Rough figures, taken from calculations and perturbed at random

{"compound": "ZrO2", "space_group": "P21/c", "system": "diffusion of Zr-site Y via Zr vacancies, monoclinic, -5 charge state", "method": "approximate r2SCAN", "remark": "The guest and the vacancy have formal charges of one sign, so they may repel, and be kept together only by the definition", "migration barrier height along [0 0 1] [eV]": 2.1}
{"compound": "4H-SiC", "space_group": "P63mc", "system": "complex of antisite C on the Si sublattice and an Al atom occupying a Si lattice site (C_Si–Al_Si)", "method": "approximate HSE06", "association energy (> 0 is attractive) for Al_Si⁻ + C_Si⁰ ⇌ (Al_Si-C_Si)⁻ [eV]": -0.02}
{"compound": "beta-Si3N4", "space_group": "P63/m", "system": "complex of an O interstitial defect and antisite Si on the N sublattice (O_i–Si_N)", "method": "approximate HSE06", "remark": "Si_N–O_i(+3) can rearrange into a lower defect; the host may rearrange around Si_N–O_i(+3); Si_N–O_i(+1) can rearrange into a lower defect; the host may rearrange around Si_N–O_i(+1); Si_N–O_i can rearrange into a lower defect", "transition level (3+/+) above E_v [eV]": 1.22}
{"compound": "ordered Hf0.5Zr0.5O2", "space_group": "Pc", "system": "complex of a Mg atom occupying a Hf lattice site and a C atom occupying an O lattice site (Mg_Hf–C_O), ordered arrangement of the alloy atoms", "method": "approximate HSE06", "double acceptor level (−/2−) above E_v [eV]": 3.62}